Learned estimates of DFT results (not simulated directly):

We ran ML-r²SCAN on non-crystalline Ca28Fe64Nb8 (remark: a learned potential made the glass) and found that its density is 4.8 g/cm³.

We ran ML-r2SCAN+rVV10 on non-crystalline Ag25Ge7Hf68 (remark: a learned potential made the glass) and found that its density is 12.9 g/cm³.

We ran ML-r²SCAN on amorphous W48La28Ni24 (remark: a learned potential made the glass) and found that its density is 11.6 g/cm³.

When Ge4Se9Te87 glass is calculated with ML-r2SCAN+rVV10 (remark: a learned potential made the glass), the density is 5.6 g/cm³.

We ran ML-r²SCAN on non-crystalline Fe71Nb11Ta18 (remark: a learned potential made the glass) and found that its density is 10.1 g/cm³.

When S11Se49Zr40 glass is calculated with ML-r2SCAN+rVV10 (remark: a learned potential made the glass), the density is 5.4 g/cm³.

We ran ML-r2SCAN+rVV10 on WOxNy glass (O:N = 21:79) (remark: a learned potential made the glass) and found that its density is 9.4 g/cm³.

When Si0.49Sn0.46Ga0.05O1.975 glass is calculated with ML-r2SCAN+rVV10 (remark: a learned potential made the glass), the density is 4.2 g/cm³.

When amorphous Ta53B35Si12 is calculated with ML-r²SCAN (remark: a learned potential made the glass), the density is 12.9 g/cm³.

We ran ML-r2SCAN+rVV10 on HfAlLuOxNy glass (Hf:Al:Lu = 76:13:11, O:N = 50:50) (remark: a learned potential made the glass) and found that its density is 9.4 g/cm³.

When Ba42Ge12Te46 glass is calculated with ML-r2SCAN+rVV10 (remark: a learned potential made the glass), the density is 5.2 g/cm³.

When amorphous La92Si5Bi3 oxide is calculated with ML-r2SCAN+rVV10 (remark: a learned potential made the glass), the density is 6.2 g/cm³.